Estimated by a model fitted to DFT

estimated r²SCAN+rVV10 gives cubic ZnS(110) covered by MnBi(10-10) (remark: this method failed a lab check: work of separation) a work of separation of 0.34 J m-2.
estimated r²SCAN+rVV10 gives P-3m1 TiTe2(0001) on P-3m1 Ag2BaS2(0001) (remark: this method failed a lab check: work of separation) a work of separation of 0.52 J m-2.